{"compound": "BeLiNaF4", "space_group": "No. 62", "method": "ML-r²SCAN", "remark": "without LO-TO splitting", "highest-frequency Γ mode without LO–TO splitting [1/cm]": 908}
{"compound": "Mo5MgO8", "space_group": "No. 99", "method": "ML-r²SCAN", "remark": "without LO-TO splitting", "highest-frequency Γ mode without LO–TO splitting [1/cm]": 683}
{"compound": "NaCaSe3", "space_group": "No. 221", "method": "ML-r²SCAN0", "remark": "without LO-TO splitting", "highest-frequency Γ mode without LO–TO splitting [1/cm]": 228}
{"compound": "CoGeTeO6", "space_group": "C2/c", "method": "ML-r²SCAN", "remark": "without LO-TO splitting", "highest-frequency Γ mode without LO–TO splitting [1/cm]": 720}
{"compound": "manganese tetraborate", "space_group": "No. 11", "method": "ML-r²SCAN+U", "remark": "without LO-TO splitting", "highest-frequency Γ mode without LO–TO splitting [1/cm]": 1252}
{"compound": "Cs2SnSb2", "space_group": "Ibam", "method": "ML-r²SCAN", "remark": "without LO-TO splitting", "highest-frequency Γ mode without LO–TO splitting [1/cm]": 192}
{"compound": "NaK2Cs15F18", "space_group": "No. 6", "method": "ML-r²SCAN", "remark": "without LO-TO splitting", "highest-frequency Γ mode without LO–TO splitting [1/cm]": 301}
{"compound": "VCu3Se2S2", "space_group": "No. 35", "method": "ML-r²SCAN", "remark": "without LO-TO splitting", "highest-frequency Γ mode without LO–TO splitting [1/cm]": 436}